# Predictions of a model fitted to DFT for possibly hypothetical materials (not first-principles results)

| Crystal | Space group | Theory | Imaginary part of the interband dielectric function at 1.5 eV |
|---|---|---|---|
| Ca-Mg-Ag compound CaMg4Ag5 | P4/mmm, No. 123 | ML-r²SCAN | 12.8 |
| Ba-Au-Al compound BaAu3Al2 | Cmcm, No. 63 | ML-r²SCAN | 20.4 |
| Sr-Ba-Ag compound Sr2Ba2Ag3 | C2/m, No. 12 | ML-r²SCAN | 14.4 |
| Sr-Mg-Au-Sn compound SrMgAu4Sn2 | R-3m, No. 166 | ML-r²SCAN | 29.8 |
| Ba-Au-In compound Ba2Au2In | C2/c, No. 15 | ML-r²SCAN | 21.8 |
| Sc-Au-Co compound Sc3AuCo | C2/c, No. 15 | ML-r²SCAN | 23.2 |
| Hf2Sc2CoBiAs2 | Cmme | ML-r²SCAN | 17.4 |
| B6C12Ru2W | R-3m, No. 166 | ML-r²SCAN | 11.9 |
| Sr3Rh2Al4 | C2/m | ML-r²SCAN | 16.8 |
| Y-Ca-Pd compound YCaPd2 | Pmc2_1, No. 26 | ML-r²SCAN | 20.0 |
| Sr2Ag4InBi3 | P-4m2 | ML-r2SCAN+rVV10 | 13.2 |
| Y-V-Co compound YV2Co2 | I4/mmm, No. 139 | ML-r²SCAN | 25.0 |
| Mg24In2Sb4PdAu2 | P-6m2 | ML-r²SCAN | 35.3 |
| Ni-Ir-Tl compound NiIrTl | C2/m, No. 12 | ML-r²SCAN | 30.9 |
| lanthanum scandium telluride (La3ScTe4) | Cmmm, No. 65 | ML-r2SCAN+rVV10 | 2.97 |
| Rh-Pd-Zn-Ga compound RhPdZnGa | P4mm, No. 99 | ML-r²SCAN | 16.4 |
| Sc-Zn-Cu-Ru compound Sc10Zn4Cu9Ru | I-4m2, No. 119 | ML-r²SCAN | 18.3 |
| Sc2YAg3 | Cmmm | ML-r²SCAN | 7.2 |
| Sr-Cu-Bi-Ga compound Sr2CuBiGa2 | R3m, No. 160 | ML-r²SCAN | 20.0 |
| silver palladium silicide (Ag6Pd2Si) | R-3m, No. 166 | ML-r²SCAN | 15.1 |
| Ag-Zn-In compound Ag9ZnIn2 | P4/mmm, No. 123 | ML-r²SCAN | 9.7 |
| magnesium nickel silicide (Mg2NiSi) | Amm2, No. 38 | ML-r²SCAN | 18.1 |
| Zr-Ga-Ir-Pt compound Zr6GaIr3Pt5 | Pca2_1, No. 29 | ML-r²SCAN | 25.5 |
| calcium silver scandium silicide (CaAgScSi2) | I-4m2, No. 119 | ML-r²SCAN | 14.9 |